| Compound | Symmetry | Case | Theory | Remark | Result |
|---|---|---|---|---|---|
| cubic Mo2GaCr3Zr12 | No. 202 | - | ML-r²SCAN | - | elastic stiffness C44 42.3 GPa |
| monoclinic Mo4V6Ta2Ra12Se9S27 | No. 8 | - | ML-r²SCAN | - | width of the magnon spectrum 108 meV |
| monoclinic Ag2Sr8Si | No. 8 | - | ML-r²SCAN | - | minimum plasma energy ħω_p 1.24 eV |
| Sc4HfCu5 | Amm2 | - | ML-r²SCAN | - | interband ε2 at 1.25 eV 17.9 |
| tetragonal AgFr2F8 | No. 139 | francium antisite on the silver site (FrAg), at the chemical potential limit most favorable to the defect | ML-r2SCAN with HSE06 band edges | further charges may be stable | E_f(q = +2, EF = E_VBM) 2.15 eV |
| film of platinum(111) [Fm-3m] on cesium hexafluorogermanate (110) [Fm-3m] | - | - | ML-r2SCAN+rVV10 with HSE06 band edges | this method failed a lab check | p-type barrier height 5.16 eV |
| orthorhombic Ga2SrSe4 | No. 70 | - | ML-r2SCANh | - | estimated Eg (with SOC) 3.13 eV |
| monoclinic TlRbCO3 | No. 12 | - | ML-r2SCAN shifted to the HSE06 gap | - | estimated absorption onset relative to the band gap 0.223 eV |
| Al2SiTe | I-42d | - | ML-r2SCAN+rVV10 | - | average speed of sound 3.46 km s⁻¹ |
| CuScAlO4 | R3m | - | ML-r²SCAN | - | effective mass of holes in the a–b plane 3.6 m₀ |
| triclinic C24H22CuPa4O4 | No. 1 | - | ML-r2SCAN+rVV10 | - | density 3.56 g/cm^3 |
| orthorhombic In3SiGe2Ir6 | No. 59 | - | ML-r²SCAN | - | worst-axis resistivity scaling figure of merit ρ0 × λ 36.5 ×10⁻¹⁶ Ω m² |
| monoclinic Nb2SnGeW2S10N2 | No. 9 | - | ML-r2SCANh, of the electrons alone, at long wavelengths | - | refractive index n 2.84 |
| Ba3In2O4S2 | I4/mmm | - | ML-r2SCAN shifted to the HSE06 gap | - | photovoltaic efficiency limit of a 0.5 μm film from direct optical transitions 16.2 % |
| trigonal W8Hg3Se16 | No. 164 | - | ML-r2SCAN+rVV10 shifted to the HSE06 gap | - | estimated absorption onset relative to the band gap 0.373 eV |
| tetragonal CuPd3Ba2Sb4 | No. 115 | - | ML-r²SCAN | - | worst-axis resistivity scaling figure of merit ρ0 × λ 40.6 ×10⁻¹⁶ Ω m² |
| tetragonal Pd5Ge2 | No. 123 | - | ML-r²SCAN | - | worst-axis resistivity scaling figure of merit ρ0 × λ 42.8 ×10⁻¹⁶ Ω m² |
| MgPt2 | I41/amd | - | ML-r²SCAN | - | mean imaginary dielectric constant ε₂ due to interband transitions at wavelengths of 800 to 2500 nm 49.9 |
| cubic RuPbBa2O6 | No. 225 | - | ML-r2SCAN+U | - | energy of the lowest non-ferromagnetic order relative to the ferromagnetic state -5 meV per magnetic atom |
| orthorhombic Co4SrBa3Te4O24 | No. 25 | - | ML-r2SCAN+U and HSE06 | - | largest shear piezoelectric modulus d 9.5 pC/N |
| Y4IrCu2In | R-3m | - | ML-r²SCAN | - | interband ε2 at 1.25 eV 17.6 |
| Ca2Ni4Ag5Au5 | P-31m | - | ML-r²SCAN | - | minimum plasma energy ħω_p 3.59 eV |
| cubic ordered Mg0.25Cd0.75S | No. 215 | - | ML-r2SCAN and r2SCAN+rVV10 | - | frequency of the highest polar LO mode 361 1/cm |
| monoclinic AlIn5Ti6 | No. 12 | - | ML-r²SCAN | - | E_coh with spin-orbit coupling 3.83 eV per atom |